Estimates, from a fitted model

compound | ML-estimated resistivity [μΩ-cm]
calcium manganese germanide (Ca5MnGe3) | 187
Sn-Ni compound Sn3Ni2 | 21.4
Tb-Pt-In-Zn compound TbPtIn3.62Zn0.38 | 30.0
TiGe1.88Al0.12 | 54
hafnium holmium germanide (HfHoGe) | 101
iron chromium arsenide (Fe0.65Cr0.35As2) | 148